{"compound": "NiAl(110) on Y2Si2O7(110) (thortveitite structure)", "method": "ML-r2SCAN+rVV10 with HSE06 band edges", "electron barrier [eV]": 2.3}
{"compound": "Pa5Al10Si2Ge3", "space_group": "P1", "method": "ML-r2SCAN meta-GGA", "plasma frequency [eV]": 2.3}
{"compound": "Ga2SbP", "space_group": "P2_1", "method": "ML-HSEsol", "static dielectric constant": 13}
{"compound": "Ba9Bi2S6", "space_group": "P2_1/c", "method": "ML-HSE06 hybrid DFT", "predicted band gap [eV]": 1.2}
{"compound": "cubic Ir (100)/orthorhombic KNbO3 (100)", "method": "ML-r2SCAN+rVV10 with HSE06 band edges", "remark": "this method failed a lab check", "electron barrier [eV]": 0.2}
{"compound": "Y3MnZnGe3", "space_group": "P-1", "system": "(120) face", "method": "ML-r2SCAN meta-GGA", "work function [eV]": 3.6}
{"compound": "Na2BaF4", "space_group": "Pmm2", "method": "ML-r2SCAN+U and HSE06", "static dielectric constant": 8}
{"compound": "La3N2Se", "space_group": "P-3m1", "method": "ML-r2SCAN meta-GGA", "formation energy [eV per atom]": -1.8}
{"compound": "HgxCd1−xTe (x = 0.375)–ZnxMg1−xTe (x = 0.375) heterointerface, coherently strained to (001)-oriented CdTe", "method": "ML-HSE06+SOC", "remark": "this method failed a lab check", "hole barrier from the first layer into the second [eV]": 0.5}
{"compound": "Mn4CuAl5", "space_group": "P4/mmm", "method": "ML-r2SCAN meta-GGA", "resistivity at 300 K [μΩ cm]": 21}
{"compound": "ZnTiN2 (zinc titanium nitride)", "space_group": "I-42d", "system": "(110) face", "method": "ML-r2SCAN meta-GGA", "ionization potential [eV]": 4.7}
{"compound": "a-Si14Sb10Se41Te35", "method": "an ML model of a learned potential", "density [g/cm³]": 4.6}
{"compound": "amorphous SiO2/HfO2 with an oxide layer of 50% Gd and 50% Sc", "method": "ML-r2SCAN meta-GGA", "remark": "a learned potential made the glass; this method failed a lab check; the HfO2 is largely crystalline", "threshold shift [V]": -0.30}
{"compound": "tetragonal Zr3Si (110)/monoclinic Zn2V2O7 (021)", "method": "ML-r2SCAN+rVV10 with HSE06 band edges", "remark": "this method failed a lab check", "electron barrier [eV]": 0.2}
{"compound": "PtS", "space_group": "P42/mmc", "system": "(100) surface, from the bulk band edges", "method": "ML-r2SCAN meta-GGA", "ionization potential [eV]": 5.8}
{"compound": "Al14Zn7In2SiAg8", "space_group": "P2/m", "system": "(111) face", "method": "ML-RPBE", "adsorption energy of OH by RPBE [eV]": -0.9}
{"compound": "tetragonal CaMoO4 (101)/scheelite CaWO4 (101) junction, coincidence cell 2", "method": "ML-r2SCAN+rVV10", "remark": "this method failed a lab check", "work of separation [J/m²]": 1.1}
{"compound": "amorphous 46La2O3–36.5SiO2–17.5SrO (mol%)", "method": "ML-r2SCAN with HSE06's shift", "remark": "a learned potential made the glass; this method failed a lab check", "predicted Tauc gap [eV]": 5.4}
{"compound": "Ba2SiVO6", "space_group": "I-4", "method": "ML-r2SCAN+U and HSE06", "static dielectric constant": 13}
{"compound": "Mg12Zn3FeTe16", "space_group": "I-43m", "method": "ML-r2SCAN+rVV10", "shear modulus [GPa]": 14}
{"compound": "NiGa4Al", "space_group": "I4/mcm", "method": "ML-r2SCAN meta-GGA", "predicted band gap [eV]": 0.0}
{"compound": "InxGa1−xAs (x = 0.75)–In0.5625Ga0.4375As0.3125P0.6875 heterointerface, coherently strained to (001)-oriented GaAs", "method": "ML-HSE06+SOC", "remark": "this method failed a lab check", "electron barrier from the first layer into the second [eV]": 0.5}
{"compound": "amorphous Al42Sc30Mg28 oxide", "method": "an ML model of a learned potential", "density [g/cm³]": 3.2}
{"compound": "SeMg2Ga2", "space_group": "I4/mmm", "method": "ML-r2SCAN meta-GGA", "formation energy [eV per atom]": -0.5}